Formula  Space group  Case  Theory  Valence band maximum below the vacuum level [eV]
AlPS4  P-42c  (101) surface, from the bulk band edges  ML-DFT-HSE06  6.95
CaTi2O5(010)  Pnma, no. 62  from the bulk band edges  ML-DFT-r2SCAN  6.96